Machine-learning estimates, not calculations

With ML-r2SCAN+rVV10, we obtain for an orthorhombic Zn2SnO4 (100) [spinel (110)]/monoclinic ZrS3 (001) junction a separation work of 0.45 J m⁻². Calculations on a cubic LaPt2 (100)/cubic SrPd2 (100) junction with ML-r2SCAN+rVV10 yield a separation work of 3.36 J m⁻². With ML-r2SCAN+rVV10, we obtain for P63/mmc Tm(0001) on Fddd RuGa2(001) (remark: this method failed a lab check: work of separation) a separation work of 3.51 J m⁻². With ML-r2SCAN+rVV10, we obtain for P-6m2 WC(11-20) on Fm-3m InTe(100) a separation work of 1.78 J m⁻². Calculations on an orthorhombic CaAg (001)/cubic Al (111) junction with ML-r2SCAN+rVV10 yield a separation work of 1.66 J m⁻². With ML-r2SCAN+rVV10, we obtain for a tetragonal PdHg (101)/tetragonal Ta2Ni (110) junction a separation work of 3.64 J m⁻². Calculations on a hexagonal Nb2AlC (0001)/tetragonal TaBO4 (100) junction with ML-r2SCAN+rVV10 (remark: this method failed a lab check: work of separation) yield a separation work of 2.61 J m⁻². With ML-r2SCAN+rVV10, we obtain for a cubic MgPd (100)/rhombohedral BaNiF6 (10-10) junction (remark: this method failed a lab check: work of separation) a separation work of 4.28 J m⁻². With ML-r2SCAN+rVV10, we obtain for Fm-3m Pd(111) on R-3m Bi2Te3(0001) (remark: this method failed a lab check: work of separation) a separation work of 1.64 J m⁻². Calculations on the In (101)/BN (0001) (layered boron nitride structure) interface with ML-r2SCAN+rVV10 (remark: this method failed its lab check) yield an ideal work of separation (W_sep) of 0.27 J m⁻². With ML-r2SCAN+rVV10, we obtain for Pnnm NiSb2(101) on Cmcm CsCuO(010) (remark: this method failed a lab check: work of separation) a separation work of 0.49 J m⁻². Calculations on a tetragonal IrO2 (100)/cubic BaMoO3 (110) junction with ML-r2SCAN+rVV10 yield a separation work of 2.63 J m⁻². With ML-r2SCAN+rVV10, we obtain for the Na (110)/Ti-ended Ti2GaC (0001) (211 MAX type) interface (remark: this method has passed no lab check, and failed one on pairs that react) an ideal work of separation (W_sep) of 1.39 J m⁻². With ML-r2SCAN+rVV10, we obtain for P-421m BaS3(100) on Fm-3m PbS(100) a separation work of 0.47 J m⁻². With ML-r2SCAN+rVV10, we obtain for I4/mmm WSi2(001) on Fm-3m SnF3(100) (remark: this method failed a lab check: work of separation) a separation work of 0.89 J m⁻². With ML-r2SCAN+rVV10, we obtain for a cubic ZrW2 (110)/tetragonal BaSrTi2O6 (100) [perovskite (110)] junction (remark: this method failed a lab check: work of separation) a separation work of 2.71 J m⁻².